Formula	Space group	Functional	Static dielectric constant κ
tetragonal AgNdTe$_2$	P$\bar{4}$2$_1$m, #113	ML-r²SCAN and r²SCAN+rVV10	17.5
CrSb(PO4)2	P-1	ML-r²SCAN+U and HSE06	11.5
monoclinic Ag$_3$Y$_3$K$_2$CsBr$_{15}$	C2/c, #15	ML-r²SCAN and r²SCAN+rVV10	7.1
monoclinic NbMg$_3$O$_5$	C2/m, #12	ML-PBEsol+U	14.9
monoclinic Nb$_2$CdO$_6$	C2/m, #12	ML-r²SCAN	19.3
monoclinic Fe$_5$Rb$_{17}$O$_{16}$	Cm, #8	ML-r²SCAN+U and HSE06	9.9
orthorhombic VAmCs$_2$H$_2$O$_6$	Fddd, #70	ML-r²SCAN+U and HSE06	10.1
tetragonal CdBeGe$_2$P$_4$	I$\bar{4}$2m, #121	ML-r²SCAN	13.0
TaTeO4	I-4	ML-r²SCAN, with HSE06's ε∞	27.2
monoclinic V$_4$CaS$_8$	Cm, #8	ML-r²SCANh	18.3
monoclinic BaRb$_2$Cl$_4$	P2$_1$/c, #14	ML-r²SCAN	6.29
rhombohedral WYRa$_2$O$_6$	R$\bar{3}$m, #166	ML-r²SCAN+U and HSE06	30.9